Estimated by a model fitted to DFT

With estimated r2SCAN+rVV10, we obtain for a trigonal TiSe2(0001)/NaCl-type PaAs(100) stack a work of separation W_sep of 1.2 J/m^2.

With estimated r2SCAN+rVV10, we obtain for a tetragonal Sr2TiO4(001)/half-Heusler YNiSb(100) stack a work of separation W_sep of 1.1 J/m^2.

Calculations on a β-Co(100)/rhombohedral RbDyS2(11-20) stack with estimated r2SCAN+rVV10 (remark: this method failed a lab check: work of separation) yield a work of separation W_sep of 1.5 J/m^2.

With estimated r2SCAN+rVV10, we obtain for a cubic Cu3Au(100)/face-centered cubic Pd(100) stack a work of separation W_sep of 4 J/m^2.